At the ML-r2SCAN level, Ba2CaAl6Co4Ni2 in I4/mmm shows a heat of formation of -0.31 eV atom⁻¹. At the ML-r2SCAN+U level, triclinic Mn3Cr2Sn(PO4)6 in P1 shows a heat of formation of -2.32 eV atom⁻¹. At the ML-r2SCAN level, tetragonal Y5Zn2Sn in I4/mcm shows a heat of formation of -0.48 eV atom⁻¹. At the ML-r2SCAN level, tetragonal Cu2Sc3Se3 in I4/mmm shows a heat of formation of -1.20 eV atom⁻¹.